A fitted model's guesses:

Task: estimate the ML-HSE06 with spin–orbit coupling result for In0.5625Al0.4375As0.75Sb0.25/InAs0.8125P0.1875 on InAs(001) (remark: this method failed a lab check).
Answer: conduction band offset Ec(InAs0.8125P0.1875) − Ec(In0.5625Al0.4375As0.75Sb0.25) -0.52 eV

Q: What does ML-hybrid DFT (HSE06) give for a (110)-oriented KLaHf2Te2O12 surface in P-3 (from the bulk band edges)?
A: The ionization potential is 8.05 eV.

Q: What does ML-r2SCAN+rVV10 give for Ca4Cd2As2Se3 in Cmc2_1?
A: The enthalpy of formation is -1.55 eV atom⁻¹.

Task: estimate the ML-DFT (r2SCAN) result for Lu6Al2C in P4/mmm.
Answer: rigidity modulus 56 GPa

Task: estimate the ML-r2SCAN+rVV10 result for a (11-1)-oriented CsNaZrS3 surface in P2_1/m.
Answer: surface energy 0.41 J/m2

Q: What does ML-DFT (r2SCAN) give for a (010)-oriented C9As2N6 surface in P2_1/c?
A: The ionization potential is 7.05 eV.

Task: estimate the ML-DFT (r2SCAN) result for Mg3Al2As6Au4 in P-1 (remark: without LO-TO splitting).
Answer: highest optical phonon frequency at Γ 328 1/cm

Q: What does ML-DFT (r2SCAN) give for LaAuAl4 in P4/mmm?
A: The electrical resistivity at 300 K is 18.7 μΩ-cm.

Task: estimate the ML-DFT (r2SCAN) result for MgAg2Au in I4/mmm.
Answer: electrical resistivity at 300 K 3.99 μΩ-cm

Task: estimate the ML-DFT-PBEsol result for Zr2MnPd2PtAu2 in I4mm.
Answer: rigidity modulus 57 GPa

Task: estimate the ML-r2SCAN+rVV10 result for an orthorhombic ScGe(111)/orthorhombic Ni2Si(101) junction (remark: this method failed a lab check).
Answer: ideal work of separation (W_sep) 2.95 J/m2

Task: estimate the ML-r2SCAN with HSE06's shift result for glassy aluminum lanthanum oxide (Al0.89La0.11O1.5) (remark: a learned potential made the glass; this method failed a lab check).
Answer: predicted optical band gap Eg from the Tauc plot 6.29 eV

Task: estimate the ML-DFT (r2SCAN) result for a (101)-oriented SrCa2Ti2O7 surface in P4_2/mnm.
Answer: ionization potential 5.34 eV

Q: What does ML-DFT (r2SCAN) give for a (102)-oriented In2ZnPt surface in P4/mmm?
A: The work function is 4.26 eV.

Q: What does ML-r2SCAN+rVV10 give for the (40-1) surface of In3TeMo2 in C2/m?
A: The surface energy is 0.61 J/m2.

Task: estimate the ML-DFT (r2SCAN) result for melt-quenched amorphous Co–Mo–Ta–P (51 at.% Co, 14 at.% Mo, 9 at.% Ta and 26 at.% P) (remark: a learned potential made the glass).
Answer: formation energy per atom -0.25 eV atom⁻¹